A fitted model's guesses (not first-principles results).

When CdS(0001) covered by PdTe2 is calculated with ML-r²SCAN, the interface energy is 0.57 J/m².